Surrogate-model predictions

| formula | method | remark | work of separation [J m-2] |
|---|---|---|---|
| hexagonal TaSi2 (10-11) on top of tetragonal Ir3Si (001) | ML-predicted r2SCAN+rVV10 | - | 4.95 |
| P63/mmc Nb2GaC(0001) on P63/mcm Y5Si3(0001) | ML-predicted r2SCAN+rVV10 | - | 3.42 |
| orthorhombic Al4CO4 (010) on top of cubic CsPbBr3 (100) | ML-predicted r2SCAN+rVV10 | - | 0.72 |
| tetragonal KAlF4 (001) on top of tetragonal Rb2CaH4 (001) | ML-predicted r2SCAN+rVV10 | - | 0.25 |
| fcc Ag (111) on top of monoclinic ZrSe3 (001) | ML-predicted r2SCAN+rVV10 | this method failed a lab check: work of separation | 0.93 |
| Cmcm HfSi2(001) on R-3m Bi2Te2Se(0001) | ML-predicted r2SCAN+rVV10 | this method failed a lab check: work of separation | 0.55 |
| L12 ScRh3 (100) on top of hexagonal Hf5Ge3 (10-10) | ML-predicted r2SCAN+rVV10 | - | 5.57 |
| tetragonal Nb5Si3 (101) on top of monoclinic Ta2O5 (100) | ML-predicted r2SCAN+rVV10 | this method failed a lab check: work of separation | 2.34 |
| tetragonal Ti5Te4 (110) on top of cubic TiIr3 (100) | ML-predicted r2SCAN+rVV10 | - | 2.68 |
| C2/m AlNbO4(001) on I4/mmm Sr2ZnN2(001) | ML-predicted r2SCAN+rVV10 | - | 0.83 |
| tetragonal Hf3Ge2 (100) on top of pyrochlore Bi2Ir2O7 (100) | ML-predicted r2SCAN+rVV10 | - | 5.07 |
| cubic MgAl2O4 (110) on top of tetragonal AlGaAs2 (100) [zincblende (110)] | ML-predicted r2SCAN+rVV10 | - | 1.6 |
| Pnma Pt2Ge3(100) on P63/mmc Mo2GaC(0001) | ML-predicted r2SCAN+rVV10 | - | 3.78 |
| ZrSi2-type HfGe2 (010) on top of cubic Cu3VS4 (110) | ML-predicted r2SCAN+rVV10 | this method failed a lab check: work of separation | 1.23 |
| trigonal Ti3O (0001) on top of zinc-blende AlSb (100) | ML-predicted r2SCAN+rVV10 | this method failed a lab check: work of separation | 2.8 |
| P4/mmm NbRu(110) on C2/c Y2SiO5(20-1) | ML-predicted r2SCAN+rVV10 | this method failed a lab check: work of separation | 2.04 |
| P63/mcm Hf5Al3N(10-10) on P-4m2 InGaAs2(112) [zincblende (110)] | ML-predicted r2SCAN+rVV10 | this method failed a lab check: work of separation | 2.17 |
| Pm-3m HoTl(100) on P4/mbm RbAlF4(111) | ML-predicted r2SCAN+rVV10 | this method failed a lab check: work of separation | 0.98 |
| W (110) on top of wurtzite-type GaN (10−10) | ML-predicted r2SCAN+rVV10 | this method failed its lab check | 3.35 |
| 413 MAX phase AlTi4N3 (0001) on top of β-Ta2N (10-10) | ML-predicted r2SCAN+rVV10 | - | 4.42 |
| cubic Mg2Sn (111) on top of rhombohedral BaSiF6 (11-20) | ML-predicted r2SCAN+rVV10 | - | 0.48 |
| cubic Hg3S2Cl2 (100) on top of rhombohedral RbLaSe2 (10-14) | ML-predicted r2SCAN+rVV10 | - | 0.86 |
| fluorite-type NiSi2 (111) on top of hexagonal Ti5Si3 (0001) | ML-predicted r2SCAN+rVV10 | - | 3.19 |
| hexagonal Tm (0001) on top of tetragonal CuAlS2 (110) | ML-predicted r2SCAN+rVV10 | this method failed a lab check: work of separation | 2.29 |